| Compound | Space group | Case | Functional | Remark | Result |
|---|---|---|---|---|---|
| SrZnNiO3 | #59 | - | ML-r²SCAN+U | - | formation enthalpy -1.93 eV per atom |
| Pb6SeS5 | C2/m | Li on Pb's site | ML-r²SCAN+rVV10 with HSE06 band edges | further charges may be stable | donor level (0/+) above Ev 0.01 eV |
| Ca4MnS5 | I-4 | - | ML-r²SCAN+rVV10 | - | effective mass of a hole (m*h) 7.6 m_0 |
| amorphous La0.73Si0.13Zr0.14O1.635 | - | - | ML-r²SCAN with HSE06's shift | a learned potential made the glass; this method failed a lab check | predicted band gap energy by the Tauc method 5.25 eV |
| BaMg4Cd3Ga12Ni15 | Fmm2 | - | ML-r2SCAN meta-GGA | - | bare plasma frequency ωpl 3.44 eV |
| β-Al1.25In0.25Ga0.5O3/β-(InxGa1−x)2O3 (x = 0.125) interface on a (010) β-AlIn0.25Ga0.75O3 substrate | - | - | an ML model of a dielectric-dependent hybrid + spin-orbit coupling | this method failed a lab check | valence band step from β-In0.25Ga1.75O3 to β-Al1.25In0.25Ga0.5O3 -0.12 eV |
| Cs2NaAlP2 | #12 | - | ML-r²SCAN+rVV10 | - | effective mass of a hole (m*h) 2.02 m_0 |
| Ru5S8(010) surface | #12 | - | ML-r2SCAN meta-GGA | - | r²SCAN adsorption energy of H -0.38 eV |
| CsYS4 | #125 | - | ML-HSE06 hybrid DFT | - | predicted band-gap energy 1.96 eV |
| Tl3InSe2 | #12 | - | ML-r²SCAN+rVV10 | - | predicted band-gap energy 0.00 eV |
| BaMg2GeS4 | P31 | - | ML-r2SCAN meta-GGA | - | predicted band-gap energy 2.00 eV |
| Lu2Si2O7 | #12 | - | ML-HSE06 hybrid DFT | - | predicted band-gap energy 6.59 eV |
| Ba4Na3V7O22 | P4/n | - | ML-HSE06 hybrid DFT | - | high-frequency dielectric constant ε∞ 3.44 |
| Cmce CoGe2(110) on Fm-3m HfO2(111) | - | - | ML-r²SCAN+rVV10 with HSE06 band edges | this method failed a lab check | barrier height ΦBn 1.85 eV |
| β-Al0.75Ga1.25O3/β-Al1.5Ga0.5O3 on β-Ga2O3(001) | - | - | an ML model of a dielectric-dependent hybrid + spin-orbit coupling | this method failed a lab check | valence band step from β-Al1.5Ga0.5O3 to β-Al0.75Ga1.25O3 0.23 eV |
| amorphous Al40Ta34Si20Ni6 oxide | - | - | ML-HSE06 hybrid DFT | a learned potential made the glass | predicted gap with tail states 4.87 eV |
| Ba3Ca6PuPdSe11 | #2 | - | ML-r²SCAN+rVV10 | - | effective mass of a hole (m*h) 3.21 m_0 |
| C26H16CuN4O4 | #2 | - | ML-r²SCAN+rVV10 | - | effective mass of a hole (m*h) 14.0 m_0 |
| BaMg2Si2O7(110) surface | #15 | from the bulk band edges | ML-HSE06 hybrid DFT | - | ionization energy 7.97 eV |
| Nb2PSe2 | #194 | - | ML-r2SCAN meta-GGA | - | electron-phonon resistivity at 300 K 89 μΩ·cm |
| KAl(SO4)2 | C2/c | - | ML-HSE06 hybrid DFT | - | high-frequency dielectric constant ε∞ 2.29 |
| TiC contact to Ge (100) | - | - | ML-r2SCAN meta-GGA | - | areal energy density of the interface 0.96 J m-2 |
| Y2Hf2O5Se2 | #139 | Se-site F (F_Se) | ML-r²SCAN with HSE06 band edges | further charges may be stable | donor level (0/+) above Ev 2.99 eV |
| amorphous Hf0.25Si0.12C0.63 (density 2.551 g/cm³) | - | - | ML-r²SCAN+rVV10 | a learned potential made the glass | Young's modulus (Y) 227 GPa |